# Approximate values from a learned model for real and hypothetical materials (not simulated directly)

Crystal, Symmetry, System, Method, Remark, Result
Sb5Se8, F-43m, (311) surface plane, ML-r²SCAN+rVV10, -, surface energy 0.24 J/m2
"SrZr0.25Sn0.75O3/PbTiO3 heterostructure, pseudomorphic on SrTiO3(001)", -, -, an ML model of a dielectric-dependent hybrid + SOC, this method failed a lab check, electron barrier from the first layer into the second -1.59 eV
Na2HgO2, I4/mmm, -, ML-HSE06 hybrid DFT, -, estimated band gap 2.98 eV
"non-crystalline Ga–Al–Ge–Te (22 at.% Ga, 18 at.% Al, 45 at.% Ge and 15 at.% Te)", -, -, ML-HSE06 hybrid DFT, a learned potential made the glass, estimated gap without tail states 1.79 eV
BaAuAl, P2_13, (210) surface plane, ML-r2SCAN meta-GGA, -, surface energy 0.80 J/m2
Os3W gate on a-ZrO2, -, -, ML-r2SCAN meta-GGA, a learned potential made the glass; this method failed a lab check, effective work function 4.39 eV
ZrNb5ZnCo2B4, P-31m, -, ML-r2SCAN meta-GGA, -, resistivity at 300 K 81 μΩ cm
GePt5C6, P3m1, -, ML-DD-r²SCANH with spin-orbit coupling, -, estimated band gap 0.71 eV
β-Al1.25Ga0.75O3/β-Al1.5In0.5O3 on β-Al1.5In0.5O3(010), -, -, an ML model of a dielectric-dependent hybrid + SOC, this method failed a lab check, electron barrier from the first layer into the second -0.51 eV
Zn4Ir7As6, Im-3m, -, ML-r2SCAN meta-GGA, -, resistivity at 300 K 105 μΩ cm
Cd2Zn2Te3O, C2, -, ML-HSEsol, -, static dielectric constant 11.4
non-crystalline SiZrSrOx (Si:Zr:Sr = 62:33:5), -, -, ML-r2SCAN meta-GGA, a learned potential made the glass, estimated gap with tail states 4.27 eV
Tl2ZnSnSe4, I-42m, "(001) surface, from the bulk band edges", ML-r²SCAN+rVV10, -, ionization potential 4.54 eV
AuCo7V8O16, P-1, -, ML-r2SCAN meta-GGA, -, shear modulus 73 GPa
LiAlSnO4, Imma, (110) surface plane, ML-r2SCAN meta-GGA, -, surface energy 1.26 J/m2
Sc9Ta5Mn2Sb6Te8, Pmm2, -, ML-r²SCAN+rVV10, -, formation energy -0.87 eV/atom
Zn2Al2S5, I-4m2, "aluminum interstitial migration, ion charge: 1, path: the easiest", ML-HSE06 on a learned potential's paths, -, migration barrier 1.17 eV
SrCdFeGaO5, P2_12_12_1, -, ML-PBEsol+U, without LO-TO splitting, highest zone-center phonon 720 cm-1
Mo2B (101) (CuAl2 type) covered by Rh (111), -, -, ML-r²SCAN+rVV10, this method failed a lab check, work of separation 5.22 J/m²
film of tetragonal Pd4Se (001) on tetragonal Ba2OTe (001), -, -, ML-r²SCAN+rVV10, this method failed a lab check, work of separation 1.41 J/m²
Li3PO4 (010) (lithiophosphate type) covered by Ag (001), -, -, ML-r²SCAN+rVV10, this method failed a lab check, work of separation 0.50 J/m²
Fe2S2(TeS3), P21/c, (111) surface, ML-r²SCAN+U, -, surface energy 0.35 J/m2
PtAg3, Pm-3m, "Ag and Pt on each other's sites, charge: 0", ML-r2SCAN meta-GGA, -, energy to exchange two nearby atoms -0.02 eV
Cs2KRb6V3Te12, P1, interstitial H, ML-r²SCAN with HSE06 band edges, further charges may be stable, transition level above valence band (+1/0) 0.64 eV
amorphous Si87Na13 oxide, -, -, ML-r2SCAN meta-GGA, a learned potential made the glass, static dielectric constant 4.52
"RhTe on Si(110), with segregated C", -, -, ML-r²SCAN with HSE06 band edges, this method failed a lab check, electron barrier 0.58 eV
hexagonal GaN (11-20) on a rock-salt TmN (100) substrate, -, -, ML-r²SCAN+rVV10 with HSE06 band edges, 4f levels left out, valence offset (film less substrate) -1.12 eV
TiVLi4, F-43m, -, ML-r2SCAN meta-GGA, -, plasma frequency 2.90 eV
non-crystalline ZrSiAlMgOx (Zr:Si:Al:Mg = 46:42:8:4), -, -, ML-r²SCAN+rVV10, a learned potential made the glass, density 3.83 g/cm³
ZrMo3C4, P-3m1, (10-10) surface plane, ML-r2SCAN meta-GGA, -, surface energy 2.67 J/m2
La3WPt, C2/m, -, ML-r2SCAN meta-GGA, -, plasma frequency 2.47 eV
"non-crystalline Si–As–Se (15 at.% Si, 21 at.% As and 64 at.% Se)", -, -, ML-r²SCAN+D3, a learned potential made the glass, formation energy -0.19 eV/atom